# Predictions of a model fitted to DFT for known or invented materials (not first-principles results)

ML-r²SCAN and r²SCAN+rVV10 run on Na3OBr (Pm-3m) finished: high-frequency dielectric constant ε_∞ = 2.93
ML-HSEsol run on Ag2SiS3 (C2/c) finished: high-frequency dielectric constant ε_∞ = 5.83
ML-DFT-HSE06 run on Ni14Tl7BeCs21Te29 (P1) finished: high-frequency dielectric constant ε_∞ = 6.12
ML-DFT-r2SCAN run on RaSc2F8 (C2/m) finished: ion-clamped dielectric constant (r²SCAN) = 2.71
ML-DFT-HSE06 run on KCaAs (P4/nmm) finished: high-frequency dielectric constant ε_∞ = 5.19
ML-DFT-HSE06 run on CsMnI3 (P63/mmc) finished: high-frequency dielectric constant ε_∞ = 3.78
ML-DFT-r2SCAN run on ZnNiC4N4 (P4_2/mcm) finished: high-frequency dielectric constant ε_∞ = 2.56
ML-DFT-r2SCAN run on CdCs6S4 (P6_3mc) finished: ion-clamped dielectric constant (r²SCAN) = 3.71
ML-r²SCAN+U and PBEsol+U run on Co3Si6Ge4Pt2O25 (Cm) finished: high-frequency dielectric constant ε_∞ = 3.98
ML-DFT-HSE06 run on IrMgBa2O6 (P2_1) finished: high-frequency dielectric constant ε_∞ = 5.10
ML-DFT-HSE06 run on Pb3Li14Ag2O14 (Immm) finished: high-frequency dielectric constant ε_∞ = 3.83
ML-DFT-r2SCAN run on C13H23BN2 (P2_1) finished: ion-clamped dielectric constant (r²SCAN) = 2.52
ML-DFT-HSE06 run on VCl3·6H2O (P2_1/c) finished: high-frequency dielectric constant ε_∞ = 2.48
ML-DFT-HSE06 run on InSbOS2 (Pnma) finished: high-frequency dielectric constant ε_∞ = 7.43
ML-DFT-HSE06 run on EuH2 (Pnma) finished: high-frequency dielectric constant ε_∞ = 5.40
ML-DFT-r2SCAN run on NbAlCd2O6 (R3) finished: ion-clamped dielectric constant (r²SCAN) = 4.70
ML-DFT-HSE06 run on Hg2GeO4 (Pnma) finished: high-frequency dielectric constant ε_∞ = 4.10
ML-DFT-HSE06 run on Y2O2S (P-3m1) finished: high-frequency dielectric constant ε_∞ = 4.46
ML-DFT-r2SCAN run on Sc2Na2B2TeO10 (P2_1/c) finished: high-frequency dielectric constant ε_∞ = 3.24
ML-DFT-r2SCAN run on PtSiS (P2_13) finished: ion-clamped dielectric constant (r²SCAN) = 14.9
ML-DFT-r2SCAN run on TiTe3O8 (Ia-3) finished: high-frequency dielectric constant ε_∞ = 5.20
ML-r²SCAN+U and HSE06 run on Cr3InO4F4 (P2/c) finished: high-frequency dielectric constant ε_∞ = 3.48
ML-DFT-HSE06 run on Pb2Fe5Np2Li5O20 (P-31c) finished: high-frequency dielectric constant ε_∞ = 5.22
ML-DFT-r2SCAN run on Sn4Mg3ThCl15 (R3c) finished: high-frequency dielectric constant ε_∞ = 3.64
ML-DFT-HSE06 run on groutite (MnO2H) finished: high-frequency dielectric constant ε_∞ = 4.28
ML-DFT-r2SCAN run on NaGeSi2As3 (Pnma) finished: high-frequency dielectric constant ε_∞ = 8.4
ML-DFT-HSE06 run on CuB4O7 (Cmcm) finished: high-frequency dielectric constant ε_∞ = 3.24
ML-DFT-r2SCAN run on Ga4InSb5 (I-4) finished: ion-clamped dielectric constant (r²SCAN) = 15.7
ML-DFT-HSE06 run on CdCN2 (R-3m) finished: high-frequency dielectric constant ε_∞ = 4.07
ML-r²SCAN+U and HSE06 run on FeNaK2F6 (Fm-3m) finished: high-frequency dielectric constant ε_∞ = 2.06
ML-DFT-HSE06 run on GaBeMg10NaS13 (P-1) finished: high-frequency dielectric constant ε_∞ = 4.54
ML-DFT-HSE06 run on PtKCsS2 (Imm2) finished: high-frequency dielectric constant ε_∞ = 4.76